{"formula": "BeWO3", "sg": "P2_1", "xc": "ML-DFT (r2SCAN)", "shear modulus [GPa]": 122}
{"formula": "YRhGaSb3", "sg": "C2/m", "xc": "ML-DFT (r2SCAN)", "phonon-limited resistivity at 300 K [μΩ cm]": 69}
{"formula": "Sc5Ru4Sn", "sg": "P4/mmm", "xc": "ML-DFT (r2SCAN)", "plasma frequency [eV]": 5.05}
{"formula": "non-crystalline SiO2-Al2O3-WO3 (molar ratio 59.5:26.6:13.9)", "xc": "ML-r2SCAN+rVV10", "remark": "a learned potential made the glass", "density [g/cm³]": 3.06}
{"formula": "non-crystalline S56Zn31Te13", "xc": "ML-r2SCAN+rVV10", "remark": "a learned potential made the glass", "density [g/cm³]": 3.74}
{"formula": "PdCu", "sg": "Pc", "case": "Cu–Pd exchange defect, charge: 0", "xc": "ML-DFT (r2SCAN)", "energy to exchange two nearby atoms [eV]": 0.13}
{"formula": "non-crystalline TiO2-WO3-HfO2 (molar ratio 66:19:15)", "xc": "ML-r2SCAN with HSE06's shift", "remark": "a learned potential made the glass; this method failed a lab check", "predicted Tauc gap [eV]": 4.00}
{"formula": "In0.5Ga0.5As0.75Sb0.25/In0.25Al0.75As0.1875Sb0.8125 interface, strained to InP (001)", "xc": "ML-HSE06+SOC", "remark": "this method failed a lab check", "electron barrier from the first layer into the second [eV]": 0.79}
{"formula": "Tl2CeNpSe4", "sg": "P2/m", "case": "at 300 K", "xc": "ML-r2SCAN+rVV10", "isotopically pure lattice thermal conductivity [W/(m K)]": 1.11}
{"formula": "non-crystalline Si0.72B0.28O1.67N0.13", "xc": "ML-r2SCAN+rVV10", "remark": "a learned potential made the glass", "formation energy [eV/atom]": -2.70}
{"formula": "Bi2OS2(001) [P4/nmm]/ZnGa2Te4(100) [I-4] stack", "xc": "ML-r2SCAN+rVV10 with HSE06 band edges", "valence offset (film less substrate) [eV]": 0.18}
{"formula": "B2LaS", "sg": "R3m", "xc": "ML-HSEsol", "predicted band gap [eV]": 0.00}
{"formula": "Mo2Ge", "sg": "P4/nmm", "xc": "ML-DFT-PBEsol", "predicted band gap [eV]": 0.00}
{"formula": "Tl3Co2Cl8", "sg": "C2/m", "xc": "ML-r2SCAN+U", "predicted band gap [eV]": 0.00}
{"formula": "La8AlGa3Co8C4", "sg": "Fmmm", "xc": "ML-DFT (r2SCAN)", "predicted band gap [eV]": 0.00}
{"formula": "Cs8Zr3Sn9Sb3", "sg": "P-3m1", "case": "Cs_i migration, path: the easiest", "xc": "ML-r2SCAN on a learned potential's paths", "migration barrier [eV]": 0.38}
{"formula": "amorphous Ni68Al21Ge11 oxynitride with 7% N", "xc": "ML-r2SCAN+rVV10", "remark": "a learned potential made the glass", "density [g/cm³]": 4.85}
{"formula": "TiSe2/WSe2 monolayer contact", "xc": "ML-r2SCAN+rVV10 with HSE06 band edges", "remark": "this method failed a lab check", "electron barrier [eV]": 1.80}
{"formula": "YMn4Al(100) surface", "sg": "F-43m", "xc": "ML-DFT (r2SCAN)", "surface energy [J/m2]": 1.46}
{"formula": "AlGaN (Al content 18.75%)/MgZnO (Mg content 6.25%) interface, strained to In0.25Ga0.75N (0001)", "xc": "ML-HSE06+SOC", "remark": "this method failed a lab check", "hole barrier from the first layer into the second [eV]": 0.00}
{"formula": "Ga(100) [Cmce]/InSe(0001) [P6_3/mmc] interface", "xc": "ML-r2SCAN+rVV10 with HSE06 band edges", "remark": "this method failed a lab check", "electron barrier [eV]": -0.14}
{"formula": "Ba7Ca4Sb9(010) surface", "sg": "Pmmn", "xc": "ML-r2SCAN+rVV10", "work function [eV]": 3.06}
{"formula": "(NH4)2PI6", "sg": "P4/mnc", "xc": "ML-hybrid DFT (HSE06)", "predicted band gap [eV]": 1.61}
{"formula": "Cs2RbLaTe2S2(001) surface", "sg": "P-1", "xc": "ML-r2SCAN+rVV10", "surface energy [J/m2]": 0.27}
{"formula": "RbKLi2O2(110) surface", "sg": "C2/m", "xc": "ML-DFT (r2SCAN)", "surface energy [J/m2]": 0.37}
{"formula": "Y2TiN2", "sg": "P1", "xc": "ML-r2SCAN, quasi-harmonic to first order", "mean linear thermal expansion at 300 K by r2SCAN [10⁻⁶/K]": 6.9}
{"formula": "amorphous B44Ge12S44", "xc": "ML-r2SCAN with HSE06's shift", "remark": "a learned potential made the glass; this method failed a lab check", "predicted Tauc gap [eV]": 2.06}
{"formula": "W17O47", "sg": "P2/m", "xc": "ML-DFT (r2SCAN)", "bulk modulus [GPa]": 197}
{"formula": "C12H38B4N2O6", "sg": "Pm", "xc": "ML-r2SCAN+rVV10", "remark": "without LO-TO splitting", "highest zone-center phonon frequency [cm-1]": 3407}
{"formula": "non-crystalline Al2O3-SrO-SiO2 (molar ratio 23.5:43.2:33.3)", "xc": "ML-r2SCAN with HSE06's shift", "remark": "a learned potential made the glass; this method failed a lab check", "predicted Tauc gap [eV]": 5.73}
{"formula": "ZnSO4", "sg": "Cmcm", "xc": "ML-r2SCAN+U and HSE06", "static dielectric constant": 10.0}
{"formula": "non-crystalline Te48Ge43Sb9", "xc": "ML-r2SCAN+rVV10", "remark": "a learned potential made the glass", "density [g/cm³]": 5.59}